ML estimates for possibly hypothetical materials (not simulated directly):

- monoclinic Co2Si2O7 (P2_1/c), niobium-on-silicon substitution (NbSi): ML-r²SCAN with HSE06 band edges (remark: further charges may be stable) (+/0) donor level above the valence band 2.8 eV
- Co(0001)/monolayer PdS2 junction: ML-r²SCAN+rVV10 with HSE06 band edges (remark: this method failed a lab check) n-type Schottky barrier height 0.8 eV
- trigonal BaAl2O6Te (P3): ML-r²SCAN+D4 modulus of rigidity 33 GPa
- trigonal RuMn8Mo3 (0001) (P3m1): ML-r²SCAN+rVV10 surface energy σ 2.6 J/m^2
- GaN(10-10) [P6_3mc] on a HfO2(101) [P4_2/nmc] substrate: ML-r²SCAN+rVV10 with HSE06 band edges ΔEv (GaN relative to HfO2) 1.9 eV
- trigonal Ir5Fe2Ru (P3_212): ML-DFT-r2SCAN formation energy from the elements -0.1 eV per atom
- RbNa2Ta3Mo3O18 (R-3): ML-DFT-r2SCAN mh 9 mₑ
- tetragonal Mn2Na2OSe2 (I4/mmm), at 300 K: ML-DFT-r2SCAN κL (isotopically pure) 2.9 W/(m K)
- monoclinic Mo3Yb2Si4 (001) (P2_1/c): ML-DFT-r2SCAN vacuum work function 3.5 eV
- SrCaTaN3 (Cmcm): ML-DFT-r2SCAN low-frequency dielectric constant 19
- trigonal ordered AgGa0.5Al0.5O2 (P-3m1): ML-r²SCAN+U mh 1.9 mₑ
- triclinic IrMn2B6 (P-1): ML-DFT-HSE06 estimated bandgap 0.0 eV
- melt-quenched amorphous Se44Ge34Sb22: ML-r²SCAN+rVV10 (remark: a learned potential made the glass) mass density ρm 5.1 g/cm3
- monoclinic CoNb3Li3Si2B6 (011) (Pm): ML-DFT-r2SCAN vacuum work function 3.8 eV
- crystalline IrRu gate electrode on amorphous Al2O3: ML-DFT-r2SCAN (remark: a learned potential made the glass) rigid work of separation 1.3 J/m^2
- monoclinic Pt4OsCoSc8Li (Cm): ML-DFT-r2SCAN estimated bandgap 0.0 eV